Properties predicted by machine learning

| compound | symmetry | case | functional | surface energy per unit area [J/m^2] |
|---|---|---|---|---|
| monoclinic YPd4Ir6Ni2 (100) surface | Cm, No. 8 | - | ML-r2SCAN | 1.95 |
| trigonal Zr6MnP3Ru5 (10-10) surface | P321, No. 150 | - | ML-r2SCAN | 2.22 |
| monoclinic CaSmHf8C3N7 (001) surface | P2/m, No. 10 | - | ML-r2SCAN | 1.25 |
| monoclinic CdZn7Te8O32 (010) surface | C2, No. 5 | - | ML-r2SCAN | 0.75 |
| orthorhombic Sc2Zn5Au3 (010) surface | Cmc2_1, No. 36 | - | ML-r2SCAN | 1.12 |
| cubic CePt4In (110) surface | F-43m, No. 216 | - | ML-r2SCAN | 1.32 |
| Na3SrNb4O12 | Im-3 | (310) surface | ML-r2SCAN | 1.26 |
| rhombohedral Ga2Sb2Te3 (10-14) surface | R-3m, No. 166 | - | ML-r2SCAN+rVV10 | 0.39 |